ML-r²SCAN predicts that the (150) face of orthorhombic Ti5Zn6Zr [Immm, #71] has a work function of 3.98 eV. ML-r²SCAN gives the (211) face of tetragonal FeIr2Ru [I4/mmm, #139] a work function of 4.80 eV.